Estimates from a network trained on simulations for real and hypothetical materials (not simulated directly)

ML-r²SCAN+rVV10 with HSE06 band edges run on Pm-3m SrZrO3(110) on Cc Cu2GeSe3(010) finished: hole barrier from SrZrO3 into Cu2GeSe3 = -3.01 eV
ML-r²SCAN+rVV10 with HSE06 band edges run on RbLuO2 (10-11) grown on Bi2Te3 (0001) finished: hole barrier from RbLuO2 into Bi2Te3 = -0.53 eV
ML-r²SCAN+rVV10 with HSE06 band edges run on RbLuO2 (0001) grown on ZnO (0001)A finished: hole barrier from RbLuO2 into ZnO = 1.74 eV
ML-r²SCAN+rVV10 with HSE06 band edges run on trigonal SiO2 (10-10) grown on GeAsSe (001) finished: hole barrier from SiO2 into GeAsSe = -2.79 eV
ML-r²SCAN+rVV10 with HSE06 band edges run on Sr2SnS4 (100) grown on Na2Se (110) finished: hole barrier from Sr2SnS4 into Na2Se = -0.77 eV
ML-r²SCAN+rVV10 with HSE06 band edges run on I41/amd Mg2NF(001) on P4/nmm WO3(001) finished: hole barrier from Mg2NF into WO3 = 1.56 eV
ML-r²SCAN+rVV10 with HSE06 band edges run on Sc2O3 (100) grown on Pr2O2Se (0001) (remark: 4f levels left out) finished: hole barrier from Sc2O3 into Pr2O2Se = -2.20 eV
ML-r²SCAN+rVV10 with HSE06 band edges run on Ge2ON2 (100) grown on SiS2 (110), coincidence cell 2 finished: hole barrier from Ge2ON2 into SiS2 = -1.49 eV
ML-r²SCAN+rVV10 with HSE06 band edges run on MoSe2 (0001) grown on NaLuS2 (10-14) finished: hole barrier from MoSe2 into NaLuS2 = 0.41 eV
ML-r²SCAN+rVV10 with HSE06 band edges run on SnSe (010) [Cmcm] grown on InGaAs2 (001) [zincblende (100)] finished: hole barrier from SnSe into InGaAs2 = -0.12 eV
ML-r²SCAN+rVV10 with HSE06 band edges run on Fm-3m Li2Se(110) on P63/mmc WS2(0001) finished: hole barrier from Li2Se into WS2 = -0.21 eV
ML-r²SCAN+rVV10 with HSE06 band edges run on P-3m1 La2O3(0001) on Fm-3m BaTe(100) finished: hole barrier from La2O3 into BaTe = -1.92 eV
ML-r²SCAN+rVV10 with HSE06 band edges run on AlAs (110) grown on CaCN2 (01-12) finished: hole barrier from AlAs into CaCN2 = 2.10 eV
ML-r²SCAN+rVV10 with HSE06 band edges run on P63/mmc WS2(0001) on Pc Ag2ZnSiO4(010) finished: hole barrier from WS2 into Ag2ZnSiO4 = 0.96 eV
ML-r²SCAN+rVV10 with HSE06 band edges run on CuBS2 (110) grown on 4H SiC (0001)A finished: hole barrier from CuBS2 into SiC = 0.64 eV
ML-r²SCAN+rVV10 with HSE06 band edges run on Li3PO4 (101) grown on AlSb (110) finished: hole barrier from Li3PO4 into AlSb = -4.01 eV